# Values estimated by a neural network for possibly hypothetical materials (not simulated directly)

Task: estimate the ML-DFT-r2SCAN result for Sr4Al3Re2Si2C (R-3m).
Answer: −ε1/ε2 at 633 nm 0.04

Q: What does ML-DFT-r2SCAN give for NdIr4B (P6/mmm)?
A: The −ε1/ε2 at 633 nm is 0.28.

Task: estimate the ML-DFT-r2SCAN result for Pt2VAl (Fm-3m).
Answer: −ε1/ε2 at 633 nm 0.04

Q: What does ML-DFT-r2SCAN give for LaScZn (I4mm)?
A: The −ε1/ε2 at 633 nm is 0.24.

Task: estimate the ML-DFT-r2SCAN result for Sn3MgPt (C2/m).
Answer: −ε1/ε2 at 633 nm 0.19

Task: estimate the ML-DFT-r2SCAN result for Ti2Pt2Cu2InAl (P-6m2).
Answer: −ε1/ε2 at 633 nm 0.02

Q: What does ML-DFT-r2SCAN give for TiHg4 (I4/mmm)?
A: The −ε1/ε2 at 633 nm is 0.17.

Task: estimate the ML-DFT-r2SCAN result for DyZn5Al3 (I4/mmm).
Answer: −ε1/ε2 at 633 nm 0.32

Task: estimate the ML-DFT-r2SCAN result for Sr2Cr6Ge (C2/m).
Answer: −ε1/ε2 at 633 nm 0.02

Task: estimate the ML-DFT-r2SCAN result for Mg7Al2In2 (Immm).
Answer: −ε1/ε2 at 633 nm 1.22

Q: What does ML-DFT-r2SCAN give for Pd6NiMg5 (Immm)?
A: The −ε1/ε2 at 633 nm is 0.67.

Q: What does ML-DFT-r2SCAN give for V4Si3Ni18Mo4 (Cmmm)?
A: The −ε1/ε2 at 633 nm is 0.10.

Task: estimate the ML-DFT-r2SCAN result for Fe3Ni5Ir2PdRh (P21/m).
Answer: −ε1/ε2 at 633 nm 0.26

Q: What does ML-DFT-r2SCAN give for Zn5GaIrPt2Au (P-62m)?
A: The −ε1/ε2 at 633 nm is 0.49.

Q: What does ML-DFT-r2SCAN give for YPtAl (Pnma)?
A: The −ε1/ε2 at 633 nm is 0.18.

Q: What does ML-DFT-r2SCAN give for SrAu2Zn5 (Immm)?
A: The −ε1/ε2 at 633 nm is 1.07.

Task: estimate the ML-DFT-r2SCAN result for MgCuAu6 (C2/m).
Answer: −ε1/ε2 at 633 nm 2.45

Task: estimate the ML-DFT-r2SCAN result for Ba3Sn3N4 (P-3m1).
Answer: −ε1/ε2 at 633 nm 0.00

Q: What does ML-DFT-r2SCAN give for Ba2Ti6Ge7Ru5 (P63/mmc)?
A: The −ε1/ε2 at 633 nm is 0.00.

Task: estimate the ML-DFT-r2SCAN result for Ga4Mg3In (P-6).
Answer: −ε1/ε2 at 633 nm 1.69

Q: What does ML-DFT-r2SCAN give for BaZnB (P63/mmc)?
A: The −ε1/ε2 at 633 nm is 0.50.

Task: estimate the ML-r2SCAN+rVV10 result for Tb3Ti5SbSe6 (Cm).
Answer: −ε1/ε2 at 633 nm 0.02

Task: estimate the ML-DFT-r2SCAN result for Fe3CoCu3Pd2 (Cm).
Answer: −ε1/ε2 at 633 nm 0.32

Task: estimate the ML-DFT-r2SCAN result for Y4Ni3Rh (Pmm2).
Answer: −ε1/ε2 at 633 nm 0.17

Q: What does ML-DFT-r2SCAN give for Zn3Cr4In4GaAg2 (Pnc2)?
A: The −ε1/ε2 at 633 nm is 0.20.

Task: estimate the ML-DFT-r2SCAN result for Ca2RuMg3 (P63/mmc).
Answer: −ε1/ε2 at 633 nm 0.49

Task: estimate the ML-DFT-r2SCAN result for Hf2ZrZn3Rh6 (P-1).
Answer: −ε1/ε2 at 633 nm 0.05

Task: estimate the ML-DFT-r2SCAN result for ScAu4 (I4/mmm).
Answer: −ε1/ε2 at 633 nm 0.15

Task: estimate the ML-DFT-r2SCAN result for La2RhPt3Al4 (P-4m2).
Answer: −ε1/ε2 at 633 nm 0.27

Q: What does ML-DFT-r2SCAN give for LaHg2Bi2 (P-3m1)?
A: The −ε1/ε2 at 633 nm is 0.05.

Task: estimate the ML-DFT-r2SCAN result for Mg4Cu3 (P6/mmm).
Answer: −ε1/ε2 at 633 nm 1.83

Task: estimate the ML-DFT-r2SCAN result for AlCr3Ge4Rh16F8 (I-4m2).
Answer: −ε1/ε2 at 633 nm 0.05